A vacancy on the H sublattice in hexagonal U4HCl8F3 (#194) was studied in ML-HSE06 hybrid DFT (remark: further charges may be stable), where its transition level ε(0/-) measured from the VBM equals 2.16 eV. Nb on W's site in Ag2W2O7 (P-1) was studied in ML-DD-RSH-CAM (remark: further charges may be stable), where its transition level ε(0/-) measured from the VBM equals 1.18 eV. Zn vacancy in ZnAs2 (P43212) was studied in ML-HSE06 hybrid DFT (remark: further charges may be stable), where its transition level ε(0/-) measured from the VBM equals 0.32 eV. Within ML-r2SCAN with HSE06 band edges, a substitutional Li impurity at the Sr site in tetragonal SrZnPF (#129) (remark: further charges may be stable) is found to have a transition level ε(0/-) measured from the VBM of 0.03 eV.